# A fitted model's guesses (not first-principles results)

When a tetragonal MoO2(101) contact on tetragonal SnO2(101), fit 2 is calculated with ML-r²SCAN+rVV10 with HSE06 band edges (remark: this method failed a lab check), the n-type barrier height is -0.1 eV.

When P63/mmc Ta4AlC3(0001) on P21/c Ba2Bi2O5(100) is calculated with ML-r²SCAN+rVV10 with HSE06 band edges (remark: this method failed a lab check), the n-type barrier height is 1.0 eV.

We ran ML-r²SCAN+rVV10 with HSE06 band edges on a cubic HfRu(110) contact on cubic CdTe(110) (remark: this method failed a lab check) and found that its n-type barrier height is -0.2 eV.

When an orthorhombic BaPd(111) contact on orthorhombic MgSiN2(010) is calculated with ML-r²SCAN+rVV10 with HSE06 band edges (remark: this method failed a lab check), the n-type barrier height is 2.9 eV.

When a hexagonal Pt2Si3(0001) contact on zircon GdVO4(110) is calculated with ML-r²SCAN+rVV10 with HSE06 band edges (remark: this method failed a lab check; 4f levels left out), the n-type barrier height is 0.4 eV.

We ran ML-r²SCAN+rVV10 with HSE06 band edges on a hexagonal Ru(10-10) contact on cubic CaF2(110) (remark: this method failed a lab check) and found that its n-type barrier height is 3.6 eV.

When a tetragonal WSi2(001) contact on hexagonal MnTe(11-20) is calculated with ML-r²SCAN+rVV10 with HSE06 band edges (remark: this method failed a lab check), the n-type barrier height is 0.7 eV.

When a monoclinic TaSe3(001) contact on tetragonal TeO2(100) is calculated with ML-r²SCAN+rVV10 with HSE06 band edges (remark: this method failed a lab check), the n-type barrier height is 2.9 eV.

We ran ML-r²SCAN+rVV10 with HSE06 band edges on a cubic HfRu(110) contact on cubic BAs(110) (remark: this method failed a lab check) and found that its n-type barrier height is 1.2 eV.

When an orthorhombic TiGe2(010) contact on layered hexagonal MgMoN2(0001), fit 2 is calculated with ML-r²SCAN+rVV10 with HSE06 band edges (remark: this method failed a lab check), the n-type barrier height is 1.5 eV.

When a cubic CoSi(110) contact on monoclinic CaGa4O7(100) is calculated with ML-r²SCAN+rVV10 with HSE06 band edges (remark: this method failed a lab check), the n-type barrier height is 1.2 eV.

We ran ML-r²SCAN+rVV10 with HSE06 band edges on P213 CoSi(111) on Pnma BeAl2O4(100) (remark: this method failed a lab check) and found that its n-type barrier height is 4.7 eV.

We ran ML-r²SCAN+rVV10 with HSE06 band edges on a tetragonal FePt(001) contact on tetragonal Bi2O2Se(101) (remark: this method failed a lab check) and found that its n-type barrier height is -0.6 eV.

We ran ML-r²SCAN+rVV10 with HSE06 band edges on a tetragonal NbAs(101) contact on tetragonal CaMoO4(112) (remark: this method failed a lab check) and found that its n-type barrier height is 0.5 eV.

We ran ML-r²SCAN+rVV10 with HSE06 band edges on a tetragonal HfSiS(001) contact on rhombohedral Ga7Te10(01-12) (remark: this method failed a lab check) and found that its n-type barrier height is 0.9 eV.

When a L12-ordered CuAu3(100) contact on trigonal La2O3(01-11), fit 3 is calculated with ML-r²SCAN+rVV10 with HSE06 band edges (remark: this method failed a lab check), the n-type barrier height is 2.5 eV.

We ran ML-r²SCAN+rVV10 with HSE06 band edges on an orthorhombic AuSn4(001) contact on CdSb2(010) (P2_1/c) (remark: this method failed a lab check) and found that its n-type barrier height is 0.4 eV.

When a hexagonal Ta4AlC3(0001) contact on β-SiB3(010) is calculated with ML-r²SCAN+rVV10 with HSE06 band edges (remark: this method failed a lab check), the n-type barrier height is 0.8 eV.

When a tetragonal WSi2(001) contact on trigonal Ge2As2Te5(0001) is calculated with ML-r²SCAN+rVV10 with HSE06 band edges (remark: this method failed a lab check), the n-type barrier height is 0.1 eV.

When a hexagonal Hf5Si3(10-10) contact on rhombohedral LiTaO3(11-20) is calculated with ML-r²SCAN+rVV10 with HSE06 band edges (remark: this method failed a lab check), the n-type barrier height is 0.7 eV.

We ran ML-r²SCAN+rVV10 with HSE06 band edges on an orthorhombic MoP2(010) contact on wurtzite-stannite Cu2HgSiS4(010) (remark: this method failed a lab check) and found that its n-type barrier height is 0.5 eV.

We ran ML-r²SCAN+rVV10 with HSE06 band edges on a hexagonal Re(10-10) contact on rhombohedral Sr3P2O8(0001) (remark: this method failed a lab check) and found that its n-type barrier height is 3.2 eV.

We ran ML-r²SCAN+rVV10 with HSE06 band edges on a tetragonal MnIr(110) contact on cubic CdF2(111) (remark: this method failed a lab check) and found that its n-type barrier height is 0.5 eV.

We ran ML-r²SCAN+rVV10 with HSE06 band edges on a trigonal Ta2C(10-10) contact on cubic GaAs(110) (remark: this method failed a lab check) and found that its n-type barrier height is 0.7 eV.